Estimates for ideal, clean interfaces

a ZrMo<sub>2</sub>(111) (Fd-3m)/Re(0001) (P6<sub>3</sub>/mmc) stack was studied in estimated r2SCAN+rVV10, where its work of separation equals 5.78 J/m². Within estimated r2SCAN+rVV10, P4/mmm TiAlN2(001) [rock salt (100)] on Fdd2 Sr3As4(110) (remark: this method failed a lab check: work of separation) is found to have a work of separation of 0.97 J/m². the interface between CuPd(110) and W<sub>2</sub>B(101) was studied in estimated r2SCAN+rVV10 (remark: this method has passed no lab check, and failed one on pairs that react), where its work of separation equals 4.31 J/m². Within estimated r2SCAN+rVV10, Cmcm HfSi2(021) on P63/mcm Hf5Si3(10-10) is found to have a work of separation of 3.58 J/m². Within estimated r2SCAN+rVV10, I41/amd Mo2N(101) on Pm-3n Mo3Ge(100) is found to have a work of separation of 5.26 J/m². Within estimated r2SCAN+rVV10, a Ga<sub>3</sub>PO<sub>7</sub>(11-20) (R3m)/GaP(110) (F-43m) stack is found to have a work of separation of 1.74 J/m². a Ni<sub>3</sub>Sn<sub>4</sub>(20-1) (C2/m)/V<sub>3</sub>Sn(110) (Pm-3n) stack was studied in estimated r2SCAN+rVV10, where its work of separation equals 3.92 J/m². the interface between Sr(111) and YB-terminated YB<sub>2</sub>(11−21) was studied in estimated r2SCAN+rVV10 (remark: this method has passed no lab check, and failed one on pairs that react), where its work of separation equals 1.64 J/m². an As(0001) (R-3m)/HfS<sub>2</sub>(0001) (P-3m1) stack was studied in estimated r2SCAN+rVV10 (remark: this method failed a lab check: work of separation), where its work of separation equals 0.36 J/m². a BaZnOS(110) (Cmcm)/ErAuSn(110) (F-43m) stack was studied in estimated r2SCAN+rVV10, where its work of separation equals 1.91 J/m². Pm-3m Pd3Sn(111) on P4/mmm MnPt(001) was studied in estimated r2SCAN+rVV10, where its work of separation equals 3.36 J/m². Within estimated r2SCAN+rVV10, a Dy(0001) (P6<sub>3</sub>/mmc)/CoGe(001) (C2/m) stack is found to have a work of separation of 3.79 J/m².